A fitted model's guesses:

We ran ML-HSE06 + SOC on In0.25Ga0.75As0.125Sb0.875/In0.5Al0.5As0.875Sb0.125 on In0.75Al0.25As(001) (remark: this method failed a lab check) and found that its valence band lineup (In0.25Ga0.75As0.125Sb0.875 measured from In0.5Al0.5As0.875Sb0.125) is 0.8 eV.